These calculated values have been blurred a little, so none is exact.

As for Cu(i) diffusion in garnet Y3Al5O12 (q = +1), the migration barrier for 3D diffusion with approximate HSE comes out at about 0.08 eV.
Approximate r²SCAN (VASP, relaxed) electron SBH shift for the S dopant on the Si site coordinated to 7 Ti and 2 Ge in an amorphous Ti0.50(Si,Ge)0.50 contact layer on Si0.5Ge0.5 (site 18 of wide sample 4): -0.01 eV.
Approximate r²SCAN+rVV10 with HSE06 band edges | C2/c Nb2O5(100) on P3121 GeO2(10-10) | CBO (Nb2O5 − GeO2) | about -0.6 eV
Method: approximate r²SCAN; property: ε(-1/0) − E_v; structure: a complex of a Zn-on-Al substitution and a Ca-on-Al substitution in aluminium nitride; value: about 0.6 eV.
We consider a complex of a C-on-O substitution and a C-on-O substitution in ordered Hf0.5Zr0.5O2 (Pc, chemically ordered alloy) (remark: a level of C_O–C_O may be missing), for which the approximate HSE E_c − ε(0/+2) is about 1.8 eV.
In the case of Cl as an interstitial at the interface of Ge on Si0.25Ge0.75(001) (1.59×10¹⁴ per cm²) (remark: another sort of site lies lower; the alloy is an ordered stand-in), the interstitial energy in the Si0.25Ge0.75 interior with respect to the main interface site from approximate HSE is 0.0 eV.
